an ML model of a dielectric-dependent hybrid + spin-orbit coupling gives a Ca<sub>0.5</sub>Ba<sub>0.5</sub>HfO<sub>3</sub>/YInO<sub>3</sub> heterostructure grown on KNbO<sub>3</sub>(001) (remark: this method failed a lab check) a conduction band offset E<sub>c</sub>(YInO<sub>3</sub>) − E<sub>c</sub>(Ba<sub>0.5</sub>Ca<sub>0.5</sub>HfO<sub>3</sub>) of -0.52 eV.
an ML model of a dielectric-dependent hybrid + spin-orbit coupling predicts that a LaGaO<sub>3</sub>/Na<sub>0.5</sub>K<sub>0.5</sub>NbO<sub>3</sub> heterostructure grown on NdGaO<sub>3</sub>(001) (remark: this method failed a lab check) has a conduction band offset E<sub>c</sub>(K<sub>0.5</sub>Na<sub>0.5</sub>NbO<sub>3</sub>) − E<sub>c</sub>(LaGaO<sub>3</sub>) of -2.68 eV.
an ML model of a dielectric-dependent hybrid + spin-orbit coupling gives a Ca<sub>0.5</sub>Sr<sub>0.5</sub>TiO<sub>3</sub>/PbTiO<sub>3</sub> heterostructure grown on LSAT(001) (remark: this method failed a lab check) a conduction band offset E<sub>c</sub>(PbTiO<sub>3</sub>) − E<sub>c</sub>(Sr<sub>0.5</sub>Ca<sub>0.5</sub>TiO<sub>3</sub>) of -0.19 eV.
an ML model of a dielectric-dependent hybrid + spin-orbit coupling predicts that a β-Ga<sub>1.75</sub>In<sub>0.25</sub>O<sub>3</sub>/β-AlGa<sub>0.5</sub>In<sub>0.5</sub>O<sub>3</sub> heterostructure grown on β-Al<sub>0.75</sub>Ga<sub>1.25</sub>O<sub>3</sub>(001) (remark: this method failed a lab check) has a conduction band offset E<sub>c</sub>(β-AlIn<sub>0.5</sub>Ga<sub>0.5</sub>O<sub>3</sub>) − E<sub>c</sub>(β-In<sub>0.25</sub>Ga<sub>1.75</sub>O<sub>3</sub>) of 0.26 eV.
an ML model of a dielectric-dependent hybrid + spin-orbit coupling gives a β-AlGaO<sub>3</sub>/β-Ga<sub>1.25</sub>Al<sub>0.75</sub>O<sub>3</sub> heterostructure grown on β-Al<sub>0.75</sub>In<sub>0.5</sub>Ga<sub>0.75</sub>O<sub>3</sub>(−201) (remark: this method failed a lab check) a conduction band offset E<sub>c</sub>(β-Al<sub>0.75</sub>Ga<sub>1.25</sub>O<sub>3</sub>) − E<sub>c</sub>(β-AlGaO<sub>3</sub>) of -0.24 eV.
an ML model of a dielectric-dependent hybrid + spin-orbit coupling gives a PbGe<sub>0.75</sub>Ti<sub>0.25</sub>O<sub>3</sub>/La<sub>0.5</sub>Bi<sub>0.5</sub>Al<sub>0.25</sub>Sc<sub>0.75</sub>O<sub>3</sub> heterostructure grown on Sr<sub>0.5</sub>Pb<sub>0.5</sub>Ti<sub>0.75</sub>Ge<sub>0.25</sub>O<sub>3</sub>(001) (remark: this method failed a lab check) a conduction band offset E<sub>c</sub>(La<sub>0.5</sub>Bi<sub>0.5</sub>Al<sub>0.25</sub>Sc<sub>0.75</sub>O<sub>3</sub>) − E<sub>c</sub>(PbTi<sub>0.25</sub>Ge<sub>0.75</sub>O<sub>3</sub>) of 0.99 eV.
an ML model of a dielectric-dependent hybrid + spin-orbit coupling predicts that a LaGaO<sub>3</sub>/KSb<sub>0.75</sub>Nb<sub>0.25</sub>O<sub>3</sub> heterostructure grown on Ca<sub>0.5</sub>Pb<sub>0.5</sub>Zr<sub>0.5</sub>Ge<sub>0.5</sub>O<sub>3</sub>(001) (remark: this method failed a lab check) has a conduction band offset E<sub>c</sub>(KNb<sub>0.25</sub>Sb<sub>0.75</sub>O<sub>3</sub>) − E<sub>c</sub>(LaGaO<sub>3</sub>) of -2.97 eV.
an ML model of a dielectric-dependent hybrid + spin-orbit coupling gives a β-AlGa<sub>0.75</sub>In<sub>0.25</sub>O<sub>3</sub>/β-Al<sub>1.5</sub>In<sub>0.25</sub>Ga<sub>0.25</sub>O<sub>3</sub> heterostructure grown on β-Al<sub>0.5</sub>Ga<sub>1.5</sub>O<sub>3</sub>(001) (remark: this method failed a lab check) a conduction band offset E<sub>c</sub>(β-Al<sub>1.5</sub>In<sub>0.25</sub>Ga<sub>0.25</sub>O<sub>3</sub>) − E<sub>c</sub>(β-AlIn<sub>0.25</sub>Ga<sub>0.75</sub>O<sub>3</sub>) of 0.35 eV.
an ML model of a dielectric-dependent hybrid + spin-orbit coupling predicts that a Sr<sub>0.5</sub>Ba<sub>0.5</sub>HfO<sub>3</sub>/BiLuO<sub>3</sub> heterostructure grown on NdScO<sub>3</sub>(001) (remark: this method failed a lab check) has a conduction band offset E<sub>c</sub>(BiLuO<sub>3</sub>) − E<sub>c</sub>(Ba<sub>0.5</sub>Sr<sub>0.5</sub>HfO<sub>3</sub>) of -0.96 eV.
an ML model of a dielectric-dependent hybrid + spin-orbit coupling gives a Ba<sub>0.5</sub>Pb<sub>0.5</sub>Hf<sub>0.25</sub>Sn<sub>0.75</sub>O<sub>3</sub>/Ag<sub>0.5</sub>K<sub>0.5</sub>NbO<sub>3</sub> heterostructure grown on Ca<sub>0.5</sub>Pb<sub>0.5</sub>HfO<sub>3</sub>(001) (remark: this method failed a lab check) a conduction band offset E<sub>c</sub>(K<sub>0.5</sub>Ag<sub>0.5</sub>NbO<sub>3</sub>) − E<sub>c</sub>(Ba<sub>0.5</sub>Pb<sub>0.5</sub>Hf<sub>0.25</sub>Sn<sub>0.75</sub>O<sub>3</sub>) of -1.45 eV.
an ML model of a dielectric-dependent hybrid + spin-orbit coupling gives a BaGeO<sub>3</sub>/Ca<sub>0.5</sub>Sr<sub>0.5</sub>HfO<sub>3</sub> heterostructure grown on LaScO<sub>3</sub>(001) (remark: this method failed a lab check) a conduction band offset E<sub>c</sub>(Sr<sub>0.5</sub>Ca<sub>0.5</sub>HfO<sub>3</sub>) − E<sub>c</sub>(BaGeO<sub>3</sub>) of 3.95 eV.
an ML model of a dielectric-dependent hybrid + spin-orbit coupling predicts that β-Ga2O3/β-Al1.25Ga0.75O3 on β-Al0.5In0.5GaO3(001) (remark: this method failed a lab check) has a conduction band offset E<sub>c</sub>(β-Al<sub>1.25</sub>Ga<sub>0.75</sub>O<sub>3</sub>) − E<sub>c</sub>(β-Ga<sub>2</sub>O<sub>3</sub>) of 1.04 eV.
an ML model of a dielectric-dependent hybrid + spin-orbit coupling predicts that a SrSn<sub>0.75</sub>Hf<sub>0.25</sub>O<sub>3</sub>/KNbO<sub>3</sub> heterostructure grown on CaZr<sub>0.75</sub>Ti<sub>0.25</sub>O<sub>3</sub>(001) (remark: this method failed a lab check) has a conduction band offset E<sub>c</sub>(KNbO<sub>3</sub>) − E<sub>c</sub>(SrHf<sub>0.25</sub>Sn<sub>0.75</sub>O<sub>3</sub>) of -2.00 eV.
an ML model of a dielectric-dependent hybrid + spin-orbit coupling gives a Pb<sub>0.5</sub>Ba<sub>0.5</sub>HfO<sub>3</sub>/KNbO<sub>3</sub> heterostructure grown on Sr<sub>0.5</sub>Pb<sub>0.5</sub>Hf<sub>0.75</sub>Sn<sub>0.25</sub>O<sub>3</sub>(001) (remark: this method failed a lab check) a conduction band offset E<sub>c</sub>(KNbO<sub>3</sub>) − E<sub>c</sub>(Ba<sub>0.5</sub>Pb<sub>0.5</sub>HfO<sub>3</sub>) of -1.87 eV.
an ML model of a dielectric-dependent hybrid + spin-orbit coupling gives a Bi<sub>0.5</sub>La<sub>0.5</sub>LuO<sub>3</sub>/SrGe<sub>0.25</sub>Ti<sub>0.75</sub>O<sub>3</sub> heterostructure grown on SrTiO<sub>3</sub>(001) (remark: this method failed a lab check) a conduction band offset E<sub>c</sub>(SrTi<sub>0.75</sub>Ge<sub>0.25</sub>O<sub>3</sub>) − E<sub>c</sub>(La<sub>0.5</sub>Bi<sub>0.5</sub>LuO<sub>3</sub>) of -1.15 eV.
an ML model of a dielectric-dependent hybrid + spin-orbit coupling gives Ba0.5Sr0.5TiO3/Ba0.5Ca0.5Sn0.25Ge0.75O3 on AgTa0.25Nb0.75O3(001) (remark: this method failed a lab check) a conduction band offset E<sub>c</sub>(Ba<sub>0.5</sub>Ca<sub>0.5</sub>Sn<sub>0.25</sub>Ge<sub>0.75</sub>O<sub>3</sub>) − E<sub>c</sub>(Ba<sub>0.5</sub>Sr<sub>0.5</sub>TiO<sub>3</sub>) of -1.00 eV.